Estimated by a model fitted to DFT

ScTaO₄(010) with a Ta₅B₆(010) overlayer | ML-estimated r2SCAN+rVV10 (remark: this method failed a lab check: work of separation) | interface separation energy 1.2 J/m²